These notes report only estimates from a machine-learned model of what the named methods would give, not calculations or measurements. Some random noise has been added.

When interstitial F next to interstitial Sc in 2H-WS2 (P63/mmc) is treated with surrogate hybrid DFT (HSE06), the binding energy (neutral pair from neutral constituents, energy released on pairing) is about 2.32 eV.
Evaluating the binding energy (positive if they attract) (between neutral defects) for Zn_i-Co_i in gallium antimonide (GaSb) with surrogate hybrid DFT (HSE06) gives 1.4 eV.
The E<sub>bind</sub> for neutral pair from neutral constituents (positive = bound) for a Sn–Sc defect pair (Sn<sub>Si</sub>–Sc<sub>i</sub>) in beta-trisilicon tetranitride, according to surrogate hybrid DFT (HSE06), is about 0.72 eV.
For the Si–Al complex (Si(Se)–Al(i)) in 2H-WSe2, surrogate hybrid DFT (HSE06) gives the binding energy (neutral defects, energy cost of separating the pair) as 2.1 eV.
At the surrogate hybrid DFT (HSE06) level, the binding energy (positive if they attract) (between neutral defects) for a pair made of a Se-on-Te substitution and Cl in an interstitial position (Se_Te–Cl_i) in zinc blende CdTe is about 0.4 eV.
The surrogate hybrid DFT (HSE06) data give the E_bind (> 0 is attractive) for neutral pair from neutral constituents for a Co-for-Ge substitution next to an Au-for-Ge substitution in quartz-type germanium oxide as about 1.8 eV.
For a defect pair of Sb on the Se site and Sr on the Zn site in ZnSe, the Eb (energy cost of separating the pair) for neutral defects expected from surrogate hybrid DFT (HSE06) is -0.2 eV.
For interstitial Ni next to interstitial vanadium in h-BN (P63/mmc), the surrogate hybrid DFT (HSE06) association energy for neutral pair from neutral constituents (> 0 is attractive) is about 1.81 eV.
We consider interstitial Ta next to interstitial Ti in BN (F-43m), for which the surrogate hybrid DFT (HSE06) complex binding energy (neutral defects, positive = bound) is 3.72 eV.
Surrogate hybrid DFT (HSE06) predicts the binding energy (neutral defects, positive = bound) for the Ti(i)–O(i) complex in quartz-type germanium dioxide to be 4.4 eV.
With the surrogate hybrid DFT (HSE06) functional, the binding energy Eb (neutral defects, positive = bound) for a Cr–Ca defect pair (Cr_i–Ca_Zn) in wurtzite ZnO (P63mc, No. 186) works out to 0.4 eV.
This section concerns a pair of adjacent defects in MoS$_2$ monolayer comprising a vacancy on the Mo sublattice and a single Au atom replacing Mo (remark: all defects neutral), whose defect-defect binding energy in surrogate hybrid DFT (HSE06) is about 1.1 eV.
Turning to Be on W's site next to interstitial vanadium in 2H-WS2 (P63/mmc), the surrogate hybrid DFT (HSE06) binding energy (positive if they attract) (between neutral defects) amounts to about 4.4 eV.
Note on Sb incorporated on the B sublattice complexed with Zn incorporated on the B sublattice in h-boron nitride: binding energy E_b (neutral pair from neutral constituents, positive = bound) with surrogate hybrid DFT (HSE06) is 4.2 eV.
